Estimated by a model fitted to DFT

[surrogate r2SCAN+rVV10] cubic MgAg(110)/cubic HoMg(110) interface: work of interfacial separation = 1.93 J m-2
[surrogate r2SCAN+rVV10] cubic YAg(111)/rhombohedral Ti8C5(01-12) interface: work of interfacial separation = 2.27 J m-2
[surrogate r2SCAN+rVV10] cubic HfRu(111)/cubic Pt(100) interface: work of interfacial separation = 5.49 J m-2
[surrogate r2SCAN+rVV10] CuPd(110) coating on HfO2(100) (polar orthorhombic hafnia structure) (remark: this method failed a lab check: a work of adhesion's change between two substrates): work of separation (WoS) = 1.27 J m-2
[surrogate r2SCAN+rVV10] cubic Co2MnGa(110)/cubic CdS(110) interface (remark: this method failed a lab check: work of separation): work of interfacial separation = 1.66 J m-2
[surrogate r2SCAN+rVV10] monoclinic CoGe(100)/monoclinic ScNbO4(110) interface (remark: this method failed a lab check: work of separation): work of interfacial separation = 1.09 J m-2
[surrogate r2SCAN+rVV10] cubic ScRh3(111)/hexagonal TaS2(0001) interface: work of interfacial separation = 2.57 J m-2
[surrogate r2SCAN+rVV10] tetragonal LaOBr(001)/rhombohedral KErTe2(11-20) interface: work of interfacial separation = 0.26 J m-2
[surrogate r2SCAN+rVV10] cubic VTc(110)/cubic MgPd(110) interface: work of interfacial separation = 3.9 J m-2
[surrogate r2SCAN+rVV10] TiAl(101) coating on SrO(110) (rock salt type) (remark: this method failed a lab check: a work of adhesion's change between two substrates): work of separation (WoS) = 2.05 J m-2
[surrogate r2SCAN+rVV10] trigonal Co2AlSi2(01-11)/rhombohedral Y2C(0001) interface: work of interfacial separation = 2.78 J m-2
[surrogate r2SCAN+rVV10] Ba(110) coating on Hf-terminated SrHfO3(010) (orthorhombic perovskite type) (remark: this method failed a lab check: a work of adhesion's change between two substrates): work of separation (WoS) = 1.34 J m-2